{"compound": "monoclinic TlCaMnCl₅", "space_group": "C2/c", "method": "ML-HSE06", "estimated band gap [eV]": 5.38}
{"compound": "amorphous Fe70Ni14B16", "method": "ML-r2SCAN", "remark": "a learned potential made the glass", "formation energy E_f [eV/atom]": 0.04}
{"compound": "Pt₂SbSe₂ homobilayer", "method": "ML-r2SCAN+rVV10", "remark": "this method failed a lab check", "work of separation [J m-2]": 0.568}
{"compound": "triclinic Al₂Ga₃Te₂P₃O", "space_group": "P-1", "method": "ML-r2SCAN", "static relative permittivity": 11.1}
{"compound": "amorphous SiO2/HfO2 with an oxide layer of 50% Ce and 50% In, at 10.9×10¹⁴ cations/cm²", "method": "ML-r2SCAN", "remark": "a learned potential made the glass; this method failed a lab check; the HfO2 is largely crystalline", "ΔVth [V]": -0.341}
{"compound": "amorphous SiO2/HfO2 with an oxide layer of 50% Ag and 50% Nb, at 10.9×10¹⁴ cations/cm²", "method": "ML-r2SCAN", "remark": "a learned potential made the glass; this method failed a lab check; the HfO2 is largely crystalline", "ΔVth [V]": -0.636}
{"compound": "BaAlB3O7", "space_group": "Cmme", "system": "(110) surface, from the bulk band edges", "method": "ML-r2SCAN", "ionization potential (IP) [eV]": 7.35}
{"compound": "Ta₀.₅₆Si₀.₂₆Nb₀.₁₈Ox glass", "method": "ML-r2SCAN with HSE06's shift", "remark": "a learned potential made the glass; this method failed a lab check", "estimated Tauc bandgap Eg [eV]": 4.58}
{"compound": "(010)-oriented monoclinic HfZrPt₂Ga₄ surface", "space_group": "P2/c", "method": "ML-r2SCAN", "electron work function [eV]": 4.46}
{"compound": "trigonal Sc₂Ag₂H₄BrCl₇", "space_group": "P3m1", "method": "ML-r2SCAN+rVV10", "modulus of rigidity (G) [GPa]": 6.2}
{"compound": "interface of In₀.₂₅Al₀.₀₆₂₅Ga₀.₆₈₇₅P with In₀.₃₇₅Al₀.₆₂₅As₀.₅P₀.₅, coherently strained to (001)-oriented GaP", "method": "ML-HSE06+SOC", "remark": "this method failed a lab check", "band offset CBM(second layer) − CBM(first layer) [eV]": -0.37}
{"compound": "amorphous Fe64Ge30Sr6 oxide", "method": "ML-r2SCAN+rVV10", "remark": "a learned potential made the glass", "E [GPa]": 80}
{"compound": "Ca2MgAs2", "space_group": "Cmc21", "system": "Cu on Mg's site", "method": "ML-r2SCAN+rVV10 with HSE06 band edges", "remark": "further charges may be stable", "(0/1-) acceptor level above the valence band [eV]": 0.33}
{"compound": "amorphous SiO2/HfO2 with an oxide layer of 75% Ce and 25% Sn", "method": "ML-r2SCAN", "remark": "a learned potential made the glass; this method failed a lab check; the HfO2 is largely crystalline", "ΔVth [V]": -0.416}
{"compound": "V₃Rh on β-Ga₂O₃(100)", "method": "ML-r2SCAN", "interface energy per unit area [J m-2]": -0.09}
{"compound": "HfTaZrKOx glass (Hf:Ta:Zr:K = 76:15:5:4)", "method": "ML-r2SCAN with HSE06's shift", "remark": "a learned potential made the glass; this method failed a lab check", "estimated Tauc bandgap Eg [eV]": 5.06}